Within ML-r2SCAN, CaGd$_{2}$O$_{4}$ (space group Pnma) is found to have a mean linear CTE at 300 K of 12.5 10⁻⁶/K. Within ML-r2SCAN, GaN$_{4}$Nb$_{3}$ (space group Pm-3m) is found to have a shear modulus μ of 64 GPa.